ML-r2SCAN predicts that AlCrV3Se8 [R3m] (for T = 300 K) has a phonon frequency at which cumulative κ_lat reaches 90% of the total of 83 cm⁻¹.
ML-r²SCAN+rVV10 gives Mg2PtV2 [C2/m] a R at λ = 650 nm of 57 %.